A fitted model's guesses for materials that may not exist (not first-principles results)

With an ML model of a dielectric-dependent hybrid + spin-orbit coupling, we obtain for SrTiO3/PbZr0.25Sn0.75O3 on CaHfO3(001) (remark: this method failed a lab check) a VBO (first layer − the second layer) of -0.30 eV.
With ML-r²SCAN, we obtain for AgBiSn2Te4 (P2/m) a formation energy per atom of -0.20 eV/atom.
With ML-HSE, we obtain for K₂LaBiO₄ (P2/m, No. 10) a predicted bandgap of 3.00 eV.
Calculations on a (011̄4) slab of La₂PtAgBi₂ (P3̄m1, No. 164) with ML-RPBE yield an adsorption energy of atomic hydrogen at the GGA-RPBE level of -0.44 eV.